Machine-learning estimates, not calculations

We ran ML-r2SCAN+rVV10 on cubic InP(110)/antifluorite K2Te(111) and found that its work of separation W_sep is 0.21 J m-2.

We ran ML-r2SCAN+rVV10 on F-43m VFeSb(110) on I41/amd ThCl4(101) and found that its work of separation W_sep is 0.75 J m-2.

We ran ML-r2SCAN+rVV10 on tetragonal WSi2(001)/orthorhombic Ru5Si3(010) and found that its work of separation W_sep is 4.15 J m-2.

When P63/mmc Ti3Al(0001) on Pnma NdBO3(011) is calculated with ML-r2SCAN+rVV10 (remark: this method failed a lab check: work of separation), the work of separation W_sep is 1.83 J m-2.

When orthorhombic Ta5B6(010)/tetragonal TlAlF4(001) is calculated with ML-r2SCAN+rVV10 (remark: this method failed a lab check: work of separation), the work of separation W_sep is 0.44 J m-2.

When P4/mmm TiAlN2(001) [rock salt (100)] on Imma Zn2SnO4(010) [spinel (110)] is calculated with ML-r2SCAN+rVV10 (remark: this method failed a lab check: work of separation), the work of separation W_sep is 3.81 J m-2.

When rhombohedral MgPdF6(0001)/rhombohedral Ga2O3(0001) is calculated with ML-r2SCAN+rVV10, the work of separation W_sep is 1.02 J m-2.

We ran ML-r2SCAN+rVV10 on Mo(110) on Y-ended YB2(0001) (aluminium diboride structure) (remark: this method has passed no lab check, and failed one on pairs that react) and found that its work of separation W_sep is 3.19 J m-2.

We ran ML-r2SCAN+rVV10 on fcc Pt(100)/cubic Na2Se(111) (remark: this method failed a lab check: work of separation) and found that its work of separation W_sep is 1.07 J m-2.

We ran ML-r2SCAN+rVV10 on the AgMg(110)/pseudobrookite-type Ta3N5(110) interface (remark: this method failed its lab check) and found that its work of separation W_sep is 1.34 J m-2.

We ran ML-r2SCAN+rVV10 on Cmcm NiB(110) on Im-3m Ra(110) and found that its work of separation W_sep is 2.11 J m-2.

When hexagonal WN(10-10)/β-PbF2(110) is calculated with ML-r2SCAN+rVV10 (remark: this method failed a lab check: work of separation), the work of separation W_sep is 0.48 J m-2.

When the Ir(111)/X1 oxyorthosilicate-type La2SiO5(−101) interface is calculated with ML-r2SCAN+rVV10 (remark: this method failed a lab check: a work of adhesion's change between two substrates), the work of separation W_sep is 1.27 J m-2.

We ran ML-r2SCAN+rVV10 on trigonal Co2AlSi2(01-11)/trigonal MgBe2N2(10-11) (remark: this method failed a lab check: work of separation) and found that its work of separation W_sep is 0.87 J m-2.

When Pm-3m ZrRh3(100) on Fm-3m KI(100) is calculated with ML-r2SCAN+rVV10 (remark: this method failed a lab check: work of separation), the work of separation W_sep is 0.79 J m-2.

When I4/mmm WSi2(101) on Fm-3m Pt(111) is calculated with ML-r2SCAN+rVV10, the work of separation W_sep is 4.49 J m-2.

When the Ce(111)/calcite-type MgCO3(10−14) interface is calculated with ML-r2SCAN+rVV10 (remark: this method failed a lab check: a work of adhesion's change between two substrates), the work of separation W_sep is 0.82 J m-2.

We ran ML-r2SCAN+rVV10 on rock-salt NiO(100)/InSe(0001) [P6_3/mmc] and found that its work of separation W_sep is 0.55 J m-2.

We ran ML-r2SCAN+rVV10 on P63/mmc Ti2InN(0001) on R-3m Pt3Te4(0001) and found that its work of separation W_sep is 2.68 J m-2.

When cubic ScAl3(100)/orthorhombic Y3Ge5(011) is calculated with ML-r2SCAN+rVV10, the work of separation W_sep is 2.21 J m-2.

We ran ML-r2SCAN+rVV10 on Fm-3m TiN(100) on P42/mnm ZnF2(100) (remark: this method failed a lab check: work of separation) and found that its work of separation W_sep is 1.59 J m-2.

When the CoAl(110)/CrB-type VB(101) interface is calculated with ML-r2SCAN+rVV10 (remark: this method has passed no lab check, and failed one on pairs that react), the work of separation W_sep is 3.89 J m-2.

We ran ML-r2SCAN+rVV10 on the V(110)/rock salt-type TaC(110) interface (remark: this method has passed no lab check, and failed one on pairs that react) and found that its work of separation W_sep is 5.59 J m-2.

We ran ML-r2SCAN+rVV10 on orthorhombic FeAl6(001)/trigonal Ag2F(10-10) and found that its work of separation W_sep is 3.19 J m-2.

When rhombohedral Te4O9(0001)/cubic K2Se(111) is calculated with ML-r2SCAN+rVV10, the work of separation W_sep is 0.68 J m-2.

When the CuPd(110)/cuprite-type Cu2O(111) interface is calculated with ML-r2SCAN+rVV10 (remark: this method failed a lab check: a work of adhesion's change between two substrates), the work of separation W_sep is 2.17 J m-2.

We ran ML-r2SCAN+rVV10 on cubic K2O(111)/cubic AgCl(100) and found that its work of separation W_sep is 0.42 J m-2.

When orthorhombic TiSi(210)/orthorhombic Mg2SiO4(010) is calculated with ML-r2SCAN+rVV10 (remark: this method failed a lab check: work of separation), the work of separation W_sep is 1.54 J m-2.

We ran ML-r2SCAN+rVV10 on cubic AgCl(100)/cubic LiCl(100) and found that its work of separation W_sep is 0.32 J m-2.

We ran ML-r2SCAN+rVV10 on the Au(001)/tungsten carbide-type MoC(10−11) interface (remark: this method has passed no lab check, and failed one on pairs that react) and found that its work of separation W_sep is 2.87 J m-2.

When tetragonal Nb3Si(110)/hexagonal Ru(0001) is calculated with ML-r2SCAN+rVV10, the work of separation W_sep is 5.52 J m-2.

We ran ML-r2SCAN+rVV10 on orthorhombic SrGd2O4(001)/trigonal MgI2(0001) and found that its work of separation W_sep is 0.23 J m-2.